ML estimates for real and hypothetical materials (not simulated directly).

* Cs2Ag2ThS4 [Pnnm, orthorhombic], (010) surface: ML-r2SCAN meta-GGA surface formation energy 0.29 J m-2
* silver indium telluride [I4_1/amd, tetragonal], (101) surface: ML-r²SCAN+rVV10 surface formation energy 0.43 J m-2